Wherever a method is named below, the value is a machine-learned estimate of what it would give, not a calculation or measurement. Some random noise has been added.

Q: What is the surrogate HSE06 pair stabilization energy (energy saved by combining two neutral defects into a neutral complex) for the first-neighbour pair formed by interstitial Mn and the Sc interstitial in cuprite Cu2O? A: 2.2 eV.
The pair binding energy (neutral charge states, negative if unbound) for BAs containing the N-on-As substitution and a single Hf interstitial as nearest neighbours, according to surrogate HSE06, is about 2.7 eV.
Within surrogate HSE06, the binding energy (separated minus paired, all defects neutral) for the first-neighbour pair formed by B on the W sublattice and a single P atom replacing Se in WSe2 (P63/mmc) comes to about 0.6 eV.
Based on surrogate HSE06, the pairing energy (isolated neutral defects minus neutral pair, positive if bound) for a vacancy on the S sublattice as a nearest neighbour of one Ta atom in place of a host Zn atom in ZnS is estimated at 1.9 eV.
Entry for an interstitial Li atom and Sb on the O sublattice side by side in GeO2 (P3121): surrogate HSE06 neutral-state binding energy = 1.9 eV.
The surrogate HSE06 defect-pair binding energy for a complex of Pt at an interstitial site and the Mg-on-Mo substitution at nearest-neighbour separation in MoS2 (P63/mmc) (remark: all defects neutral) is 1.5 eV.
When an extra Zr atom between lattice sites in the first coordination shell of the Ga-on-Al substitution in LaAlO3 (R-3c) is treated with surrogate HSE06, the pair binding energy (energy of the isolated neutral defects minus that of the neutral pair) is about 1.0 eV.
Estimated defect-pair binding energy for a defect pair in SiC (F-43m) with interstitial Mn next to Br substituting for C (remark: all defects neutral) (surrogate HSE06): 0.8 eV.
